Estimated by a model fitted to DFT

P-4m2 AlInAs2(001) [zincblende (100)] on Pmn21 Te2SO7(010); estimated r2SCAN+rVV10; interface separation energy 0.3 J m⁻²
PtCoO2(0001) on a LiOH(001) substrate; estimated r2SCAN+rVV10 (remark: this method failed a lab check: work of separation); interface separation energy 1.2 J m⁻²
Cmcm CaAg(001) on C2/m TaTe2(20-1); estimated r2SCAN+rVV10; interface separation energy 1.3 J m⁻²
MgPd(100) on an YNiSb(100) substrate; estimated r2SCAN+rVV10 (remark: this method failed a lab check: work of separation); interface separation energy 2.5 J m⁻²